| crystal | symmetry | system | method | remark | result |
|---|---|---|---|---|---|
| Pt₁₂TaY₃ | P4/mmm | - | ML-r2SCAN | - | bulk modulus K 205 GPa |
| pseudobrookite-structured Ta₃N₅(110) with a RuAl(110) overlayer | - | - | ML-r2SCAN+rVV10 with HSE06 band edges | - | n-type Schottky barrier 0.5 eV |
| IrRu₇ | Im-3m | (211) surface | ML-r2SCAN | - | work function φ 4.7 eV |
| BaMg₃N₄Ti | Cm | Cr on the Ti site | ML-r2SCAN with HSE06 band edges | further charges may be stable | (+/0) CTL above the VBM 1.6 eV |
| Pd₅SiZr | P4/mmm | (001) surface | ML-r2SCAN | - | r²SCAN ΔE_ads(O) -0.4 eV |
| Al₂CaSb₄Sr₂ | P1 | - | ML-r2SCAN+rVV10 | without LO-TO splitting | maximum zone-center phonon frequency (no LO-TO splitting) 325 cm-1 |
| Cu₂SnTi | I4/mmm | - | ML-PBEsol + SOC | - | electron-phonon resistivity at 300 K 33 μΩ-cm |
| interface of Al₀.₂₅In₀.₇₅As with Al₀.₀₆₂₅In₀.₉₃₇₅As, pseudomorphic on GaAs(110) | - | - | ML-HSE06 + SOC | this method failed a lab check | Ec(In₀.₉₃₇₅Al₀.₀₆₂₅As) - Ec(In₀.₇₅Al₀.₂₅As) -0.2 eV |
| Sr2Pt3O8 | R-3m | (01-15) surface, from the bulk band edges | ML-HSE06 | - | ionization energy 5.6 eV |
| Ba2GdInSe4 | P-421c | (201) surface, from the bulk band edges | ML-HSE06 | - | ionization energy 3.7 eV |
| PtSn₄ contact to AlGaN₂(000-1) | - | - | ML-r2SCAN | - | specific interfacial energy 1.8 J m-2 |
| BrF₆Na | C2/m | - | ML-HSE06 | - | predicted Eg 5.1 eV |
| VGe₂ contact to SiGe(001) | - | - | ML-r2SCAN | - | specific interfacial energy 1.2 J m-2 |
| Co-terminated FeSi-structured CoSi(111) with a Ca(111) overlayer | - | - | ML-r2SCAN+rVV10 | this method failed a lab check | work of separation W_sep 2.6 J m-2 |
| Cu₅Ir₃N₁₄ | R-3m | (20-25) surface | ML-r2SCAN | - | surface energy σ 0.8 J m-2 |
| Mg2Sc2Te5 | Cm | Sc on Te's site, in the growth that favours it most | ML-r2SCAN+rVV10 with HSE06 band edges | further charges may be stable | midgap formation energy 2.4 eV |